Learned estimates of DFT results for possibly hypothetical materials (not first-principles results).

[ML-HSE06+SOC] Al0.6875Ga0.3125As0.4375Sb0.5625–CdxMg1−xS (x = 0.4375) heterointerface, (001) orientation, at the in-plane lattice constant of InP (remark: this method failed a lab check): conduction band step from Al0.6875Ga0.3125As0.4375Sb0.5625 to Cd0.4375Mg0.5625S = -0.59 eV